Task: estimate the ML-DFT-r2SCAN result for monoclinic BeSb$_{2}$ (#14).
Answer: Poisson ratio (ν) 0.221

Task: estimate the ML-r2SCAN+rVV10 result for BaLaMn2Pa5 (P4/mmm).
Answer: incompressibility K 48 GPa

Q: What does ML-DFT-r2SCAN give for Ti3Al12Zn9Ga4Co8 (P1)?
A: The elastic anisotropy (universal index) is 0.224.

Task: estimate the ML-DFT-r2SCAN result for orthorhombic LaAl$_{3}$Cu$_{3}$Pd$_{3}$Au$_{2}$ (#65).
Answer: μ$_{0M}$ 0.026 T

Q: What does ML-r2SCAN shifted to the HSE06 gap give for triclinic Li$_{2}$FeP$_{2}$S$_{6}$ (#1)?
A: The optical constant n at 589 nm is 2.27.

Task: estimate the ML-DFT-r2SCAN result for orthorhombic CaAl$_{3}$ (#63).
Answer: maximum Drude plasma frequency 5.23 eV

Task: estimate the ML-r2SCAN+U+rVV10 shifted to the HSE06 gap result for CeCdF6 (P-31m).
Answer: optical absorption edge at 10 μm⁻¹ (direct transitions only) 5.21 eV

Q: What does ML-DFT-r2SCAN give for tetragonal LaHfPd$_{6}$ (#123)?
A: The lowest plasmon energy ħω_pl is 9.6 eV.